Machine-learning estimates, not calculations

When Zr<sub>5</sub>Si<sub>3</sub>(0001) deposited on YCuS<sub>2</sub>(001) is calculated with estimated r2SCAN+rVV10 (remark: this method failed a lab check: work of separation), the work of separation W<sub>sep</sub> is 1.64 J m⁻². When Pm-3m BaMoO3(111) on Pnnm RuP2(010) is calculated with estimated r2SCAN+rVV10 (remark: this method failed a lab check: work of separation), the work of separation W<sub>sep</sub> is 2.85 J m⁻². When Cr<sub>2</sub>AlC(0001) deposited on Al<sub>5</sub>C<sub>3</sub>N(0001) is calculated with estimated r2SCAN+rVV10 (remark: this method failed a lab check: work of separation), the work of separation W<sub>sep</sub> is 2.32 J m⁻². When TiAlN<sub>2</sub>(001) [rock salt (100)] deposited on Cr<sub>2</sub>AlC(10-10) is calculated with estimated r2SCAN+rVV10, the work of separation W<sub>sep</sub> is 1.83 J m⁻². When F-43m YNiSb(110) on Pnma Bi2S3(100) is calculated with estimated r2SCAN+rVV10, the work of separation W<sub>sep</sub> is 1.41 J m⁻². When WSi<sub>2</sub>(101) deposited on PdHg(110) is calculated with estimated r2SCAN+rVV10, the work of separation W<sub>sep</sub> is 2.56 J m⁻². When AlInAs<sub>2</sub>(112) [zincblende (110)] deposited on BaMgF<sub>4</sub>(010) is calculated with estimated r2SCAN+rVV10, the work of separation W<sub>sep</sub> is 0.72 J m⁻². We ran estimated r2SCAN+rVV10 on P-3m1 Li2CeP2(0001) on R-3c Al2O3(0001) and found that its work of separation W<sub>sep</sub> is 1.46 J m⁻². When BaMoO<sub>3</sub>(100) deposited on BaCu<sub>2</sub>O<sub>2</sub>(001) is calculated with estimated r2SCAN+rVV10 (remark: this method failed a lab check: work of separation), the work of separation W<sub>sep</sub> is 2.53 J m⁻². When ZrNi<sub>3</sub>(10-10) deposited on PdHg(110) is calculated with estimated r2SCAN+rVV10, the work of separation W<sub>sep</sub> is 2.77 J m⁻². When MgCu<sub>2</sub>(111) deposited on Au(110) is calculated with estimated r2SCAN+rVV10, the work of separation W<sub>sep</sub> is 3.2 J m⁻². When Cmcm Nb2B3(010) on I41/amd YVO4(100) is calculated with estimated r2SCAN+rVV10 (remark: this method failed a lab check: work of separation), the work of separation W<sub>sep</sub> is 1.68 J m⁻². We ran estimated r2SCAN+rVV10 on Zr<sub>3</sub>Ge(100) deposited on MoN(10-10) and found that its work of separation W<sub>sep</sub> is 3.81 J m⁻². We ran estimated r2SCAN+rVV10 on CoSi(110) covered by Pt(111) (remark: this method has passed no lab check, and failed one on pairs that react) and found that its work of separation W<sub>sep</sub> is 3.97 J m⁻². We ran estimated r2SCAN+rVV10 on P63/mmc InGaO3(0001) on Pnma Mg2SiO4(100) and found that its work of separation W<sub>sep</sub> is 1.13 J m⁻². When LaMg<sub>2</sub>(111) deposited on SrMg<sub>2</sub>N<sub>2</sub>(0001) is calculated with estimated r2SCAN+rVV10 (remark: this method failed a lab check: work of separation), the work of separation W<sub>sep</sub> is 1.37 J m⁻². When ThTe(111) deposited on La<sub>10</sub>Si<sub>8</sub>O<sub>3</sub>(10-10) is calculated with estimated r2SCAN+rVV10, the work of separation W<sub>sep</sub> is 1.93 J m⁻². We ran estimated r2SCAN+rVV10 on P42/mnm SnO2(100) on F-43m AlP(110) and found that its work of separation W<sub>sep</sub> is 2.22 J m⁻². When Ti-terminated Ti<sub>5</sub>Si<sub>3</sub>(10−11) covered by In(101) is calculated with estimated r2SCAN+rVV10 (remark: this method has passed no lab check, and failed one on pairs that react), the work of separation W<sub>sep</sub> is 2.44 J m⁻². When SiB<sub>3</sub>(100) deposited on InAs(110) is calculated with estimated r2SCAN+rVV10, the work of separation W<sub>sep</sub> is 2.19 J m⁻². When YbSi<sub>2</sub>(11-20) deposited on LaPb<sub>3</sub>(100) is calculated with estimated r2SCAN+rVV10, the work of separation W<sub>sep</sub> is 1.35 J m⁻². We ran estimated r2SCAN+rVV10 on TiAl(110) deposited on Ba<sub>2</sub>MgWO<sub>6</sub>(100) (remark: this method failed a lab check: work of separation) and found that its work of separation W<sub>sep</sub> is 2.63 J m⁻². When V<sub>2</sub>C(010) deposited on NbIr(101) is calculated with estimated r2SCAN+rVV10, the work of separation W<sub>sep</sub> is 5.18 J m⁻². We ran estimated r2SCAN+rVV10 on Mo<sub>3</sub>Te<sub>4</sub>(01-12) deposited on TiCoSb(110) (remark: this method failed a lab check: work of separation) and found that its work of separation W<sub>sep</sub> is 1.29 J m⁻². We ran estimated r2SCAN+rVV10 on Ba<sub>2</sub>Nb<sub>5</sub>O<sub>9</sub>(001) deposited on AgAlS<sub>2</sub>(101) (remark: this method failed a lab check: work of separation) and found that its work of separation W<sub>sep</sub> is 1.12 J m⁻². When Sr(10-11) deposited on CoSn<sub>2</sub>(101) is calculated with estimated r2SCAN+rVV10, the work of separation W<sub>sep</sub> is 1.61 J m⁻². When Bi(0001) deposited on Bi<sub>2</sub>TeO<sub>6</sub>(010) is calculated with estimated r2SCAN+rVV10 (remark: this method failed a lab check: work of separation), the work of separation W<sub>sep</sub> is 0.56 J m⁻². We ran estimated r2SCAN+rVV10 on Pm-3n V3Si(110) on C2/m MgV2O6(001) (remark: this method failed a lab check: work of separation) and found that its work of separation W<sub>sep</sub> is 3.09 J m⁻². We ran estimated r2SCAN+rVV10 on Fm-3m CaTe(100) on P-3m1 SrZn2P2(10-11) and found that its work of separation W<sub>sep</sub> is 0.4 J m⁻². We ran estimated r2SCAN+rVV10 on TiRe(100) deposited on BeO<sub>2</sub>H<sub>2</sub>(001) (remark: this method failed a lab check: work of separation) and found that its work of separation W<sub>sep</sub> is 2.69 J m⁻². We ran estimated r2SCAN+rVV10 on Na<sub>2</sub>PtO<sub>2</sub>(011) deposited on Y<sub>2</sub>O<sub>3</sub>(110) and found that its work of separation W<sub>sep</sub> is 1.62 J m⁻². When LaCu<sub>2</sub>(0001) deposited on TiSi<sub>2</sub>(001) (Fddd) is calculated with estimated r2SCAN+rVV10, the work of separation W<sub>sep</sub> is 3.11 J m⁻².